Neural-network predictions for known or invented materials (not first-principles results)

Within an ML model of the study of a defect (r2SCAN, against HSE06's band edges, with one trapped carrier's self-interaction removed), an interstitial H atom in CeThO4 in R-3m, no. 166 (remark: further charges may be stable) is found to have a defect formation energy for a midgap Fermi level, minimized over the allowed atomic chemical potentials of 0.48 eV.

Within ML-r2SCAN+rVV10 with HSE06 band edges, an interstitial Ru atom in LiCdGaTe3 in Cm, no. 8 (in the growth limit that most favours this defect) (remark: further charges may be stable) is found to have a formation energy ΔEf with the Fermi level at the center of the bandgap of 2.89 eV.